Machine-learning estimates, not calculations

compound, system, theory, "Eb (Nb_Hf⁻ + Ti_Hf⁻ → (Nb_Hf–Ti_Hf)²⁻, energy released on pairing) [eV]"
baddeleyite-type hafnia, Nb-for-Hf substitution next to a Ti-for-Hf substitution (Nb_Hf–Ti_Hf), surrogate DFT-HSE06, -0.17